These calculated values have been blurred a little, so none is exact

Compound & Symmetry & Case & Method & Remark & Result \\
\hline
ZnTe & F-43m & As migration by the interstitial mechanism, zinc-blende, charge +1 & approximate HSE06 & - & rate-limiting migration barrier (in all three dimensions) 1.05 eV \\
TiO2 & - & +6 state of Mo in interstitial configuration, rutile & approximate r2SCAN & r2SCAN's barrier changed by +0.97 eV from the smaller supercell to the larger, so it may not be converged in the cell's size & diffusion barrier (along [1 -1 0]) 1.25 eV \\
ZrN & - & vacancy-mediated Re_Zr (V_Zr partner), rock-salt & approximate r2SCAN & The lowest form has the vacancy as far from the guest as the definition allows, so they may repel, and be kept together only by the definition & hopping barrier for long-range diffusion (in all three dimensions) 3.56 eV \\
Ga2O3 & - & Ge atom at an interstitial site carrying total charge +2, β-phase & approximate r2SCAN & - & activation energy for migration (along [0 1 0]) 1.19 eV \\
zinc-blende AlAs & - & vacancy-assisted Hf on Al sites (with V_Al) with charge -2 & approximate r2SCAN & - & migration energy (in all three dimensions) 1.75 eV \\
ZrSiO4 & I41/amd & Ge migration by the interstitial mechanism, zircon-type, charge 0 & approximate r2SCAN & - & diffusion barrier (along [0 0 1]) 0.37 eV \\
tetragonal ZrO2 & - & H(i) in the +1 charge state & approximate r2SCAN & - & energy barrier for diffusion (excluding formation) (in all three dimensions) 0.61 eV \\
zinc-blende ZnSe & - & Na on Zn moving with a neighbouring V_Zn with charge -3 & approximate r2SCAN & The guest and the vacancy have formal charges of one sign, so they may repel, and be kept together only by the definition; In r2SCAN a form with the empty site further from the guest, or the host further rearranged, lies up to 0.2 eV below the lowest compact form; The r2SCAN search in 128 sites also met a path whose top is at only about 1.0 eV & migration enthalpy (in all three dimensions) 1.03 eV \\
BAs & F-43m & Sb migration by the interstitial mechanism, zinc-blende, charge +1 & approximate HSE06 & - & migration barrier (in all three dimensions) 3.2 eV \\
bixbyite Y2O3 & - & Li_int carrying total charge +1 & approximate HSE06 & - & activation energy for migration (in all three dimensions) 0.31 eV \\
In0.5Ga0.5As, with In and Ga in alternate (001) planes (the real alloy is mostly random) & - & He interstitial with charge 0 & approximate HSE06 & - & hopping barrier for long-range diffusion (within the (0 0 1) plane) 0.86 eV \\
Al2O3 & - & diffusing P interstitials in the -1 charge state, θ-phase & approximate r2SCAN & The lowest form's or the saddle's largest moves, in the smaller cell and then in HSE06, add up to over 0.8 Å, so HSE06's value is less sure & migration barrier (along [0 1 0]) 0.62 eV \\
BN & - & La_B-V_B pair in charge state -3, zinc-blende & approximate r2SCAN & - & kinetic barrier to long-range diffusion (in all three dimensions) 5.21 eV \\
Si3N4 & P63/m & mobile interstitial Ag with charge +1, β-phase & approximate HSE06 & - & migration barrier (along [0 0 1]) 0.01 eV \\
AlN & P63mc & In migration by the interstitial mechanism, wurtzite, charge +3 & approximate r2SCAN & r2SCAN's barrier changed by +0.38 eV from the smaller supercell to the larger, so it may not be converged in the cell's size; In r2SCAN a form with the displaced host atom further from the guest, or the host further rearranged, lies up to 0.3 eV below the lowest compact form & diffusion barrier (within the (0 0 1) plane) 1.6 eV \\
orthorhombic Si2N2O & - & Au atom at an interstitial site in the -1 charge state & approximate r2SCAN & - & migration barrier (along [0 0 1]) 0.91 eV \\